Rough figures, taken from calculations and perturbed at random.

The predicted conduction-band edge of BiOCl above that of PtTe2 for a bilayer with BiOCl on top of PtTe2 (remark: unreliable, as it has next to no gap), using approximate r2SCAN+rVV10 with HSE06 band edges, is about -0.99 eV.
We consider substitutional In on the Ge site at the GaAs/Ge(110) interface (1.46×10¹⁴ per cm²), for which the approximate r²SCAN energy for Ge-site substitution in the second atomic layer of Ge with respect to the main interfacial site is about 0.20 eV.
The approximate r²SCAN dopant energy on the Ga lattice site in the second Al0.25Ga0.75As atomic layer from the interface, relative to the primary interface site for silicon sitting on aluminum or gallium sites where the Al0.25Ga0.75As layer meets the underlying GaAs(001) (1.56×10¹⁴ per cm²) is about 0.07 eV.
Approximate HSE06 predicts the E_mig for 3D diffusion for arsenic-vacancy-assisted migration of arsenic-site tellurium in GaAs (gallium arsenide) (F-43m, zinc-blende, 2- charge state) to be 3.29 eV.
Note that the approximate HSE06 E_mig for 3D diffusion for interstitial indium diffusion in CdTe (cadmium telluride) (F-43m, zinc-blende, 1+ charge state) is 0.8 eV.
Going by approximate HSE06 with spin–orbit coupling, the valence-band edge of In0.0625Al0.0625Ga0.875P above that of Al0.625Ga0.375As for In0.0625Al0.0625Ga0.875P/Ga0.375Al0.625As, (001) orientation, at the in-plane lattice constant of GaAs should be about -0.01 eV.
For the Mg(Ga)–C(N) pair in wurtzite gallium nitride, the energy of the lowest-lying structure found with net charge -2 and pair distance 3.23 Å, referenced to the closest pair expected from approximate r²SCAN is -0.78 eV.
With exchange and correlation described by approximate r²SCAN, the E_mig for 3D diffusion for Zr migration by the vacancy mechanism in Pt (Fm-3m, fcc, on Pt's site, paired with a vacancy of Pt) is 1.06 eV.
The table lists the approximate HSE06 E_CBM - E(+1/0) for the V(Ga)–Al(Ga) pair in wurtzite gallium nitride as 2.39 eV.
